Q: What does ML-DFT-r2SCAN give for K2Cr3Hf4Si3O24 (space group P1)?
A: The static dielectric constant is 9.5.

Q: What does ML-DFT-r2SCAN give for Na3MoN3 (space group Pc)?
A: The predicted bandgap is 1.88 eV.

Q: What does ML-r2SCAN with HSE06 band edges give for Sc3RuC4 on Ga2AsSb(001) (remark: this method failed a lab check)?
A: The Ec − EF at the interface is -0.10 eV.

Task: estimate the ML-r2SCAN+rVV10 result for Ti3C2Cl2/1L GaSe.
Answer: Wad (unrelaxed) 0.23 J/m^2